Neural-network predictions for materials that may not exist (not first-principles results):

[an ML model of the study of a defect (r2SCAN, against HSE06's band edges)] LiInN (lithium indium nitride) [P4₂/nmc], H interstitial (remark: further charges may be stable): defect formation enthalpy at mid-gap E_F under the growth conditions most favourable to the defect = 0.71 eV
[an ML model of the study of a defect (r2SCAN, against HSE06's band edges)] In3GaO6 [R-3], interstitial Ag (remark: further charges may be stable): defect formation enthalpy at mid-gap E_F under the growth conditions most favourable to the defect = 2.88 eV
[ML-r2SCAN with HSE06 band edges] SmTiO2N [Pmc21], Ti on Sm's site, in the growth that favours it most (remark: further charges may be stable): defect formation energy at mid-gap = 0.85 eV
[an ML model of the study of a defect (r2SCAN+rVV10, against HSE06's band edges)] As2Se2S [C2/m], interstitial H (remark: further charges may be stable): defect formation enthalpy at mid-gap E_F under the growth conditions most favourable to the defect = 1.10 eV
[an ML model of the study of a defect (r2SCAN+rVV10, against HSE06's band edges)] SbSiAs [Imm2], H interstitial (remark: further charges may be stable): defect formation enthalpy at mid-gap E_F under the growth conditions most favourable to the defect = 1.44 eV
[an ML model of the study of a defect (r2SCAN, against HSE06's band edges, with one trapped carrier's self-interaction removed)] high-temperature barium metagermanate, Ge-site Co (remark: further charges may be stable): defect formation enthalpy at mid-gap E_F under the growth conditions most favourable to the defect = 0.95 eV
[ML-r2SCAN with HSE06 band edges] Na6CdCl8 [Fm-3m], O on Cl's site, in the growth that favours it most (remark: further charges may be stable): defect formation energy at mid-gap = 2.04 eV
[ML-r2SCAN+rVV10 with HSE06 band edges] indium(III) phosphide (InP) [F4̄3m], In-site Pr, at the allowed chemical potentials that minimize its formation energy (remark: further charges may be stable): defect formation energy at mid-gap = 2.01 eV
[ML-r2SCAN with HSE06 band edges] bismuth pyrotitanate (Bi₂Ti₂O₇) [C2/m], Bi-site Pb, at the allowed chemical potentials that minimize its formation energy (remark: further charges may be stable): defect formation energy at mid-gap = 0.07 eV
[an ML model of the study of a defect (r2SCAN+rVV10, against HSE06's band edges)] Ge₄SeS₃ [P1̄], S-site N (remark: further charges may be stable): defect formation enthalpy at mid-gap E_F under the growth conditions most favourable to the defect = 1.69 eV
[ML-r2SCAN+rVV10 with HSE06 band edges] Ag₂CdSiTe₂Se₂ [C2], Cd-site In, at the allowed chemical potentials that minimize its formation energy (remark: further charges may be stable): defect formation energy at mid-gap = 0.48 eV
[ML-r2SCAN with HSE06 band edges] zinc metatitanate (ZnTiO₃) [R3c], Zn-site Co, at the allowed chemical potentials that minimize its formation energy (remark: further charges may be stable): defect formation energy at mid-gap = -0.02 eV
[an ML model of the study of a defect (r2SCAN, against HSE06's band edges)] tellurium(IV) oxide (TeO₂) [P4₁2₁2], Te-site F (remark: further charges may be stable): defect formation enthalpy at mid-gap E_F under the growth conditions most favourable to the defect = 2.23 eV
[ML-r2SCAN with HSE06 band edges] monoclinic zinc diarsenide, As-site O, at the allowed chemical potentials that minimize its formation energy (remark: further charges may be stable): defect formation energy at mid-gap = 2.00 eV
[ML-r2SCAN with HSE06 band edges] lanthanum magnesium titanate (La₂MgTiO₆) [P2₁/c], Mg-site Li, at the allowed chemical potentials that minimize its formation energy (remark: further charges may be stable): defect formation energy at mid-gap = -0.28 eV
[ML-r2SCAN with HSE06 band edges] zinc(II) sulfide (ZnS) [P6₃mc], S-site C, at the allowed chemical potentials that minimize its formation energy (remark: further charges may be stable): defect formation energy at mid-gap = 3.72 eV